Estimates, from a fitted model

Columns: ML-estimated atomic volume Ω [Å³]; ML-estimated shear modulus [GPa]; ML-estimated tensile modulus [GPa]
RbPd13 16.1 45 125
NaFeV2O7 13.1 35 88
Sr7In3N2 29 25 60
K2Zn4S3W2O20 14.2 22 58
Mn2Ge3 14.8 58 144
SrCaIn0.25Pb0.75 (Pnma, #62) 35 19 45.1
Ca4Te4Cl5 29 14 36.2
Nb2CoP6S21 24 12 30.1